Properties predicted by machine learning for real and hypothetical materials:

With ML-r²SCAN, we obtain for Pb4ZrTi3O12 (lead zirconium titanium oxide) (I4mm) a mean linear thermal expansion at 300 K of 6.3 ppm/K.

With ML-r²SCAN, we obtain for GaVO4 (gallium vanadium oxide) (Cmcm) a mean linear thermal expansion at 300 K of 7.3 ppm/K.

Calculations on GaMgBO4 (R-3) with ML-r2SCAN, quasi-harmonic to first order yield a mean linear thermal expansion at 300 K by r2SCAN of 2.2 10⁻⁶/K.

With ML-r2SCAN, quasi-harmonic to first order, we obtain for Fe5Si4 (iron silicide) (P41212) a mean linear thermal expansion at 300 K by r2SCAN of 10.7 10⁻⁶/K.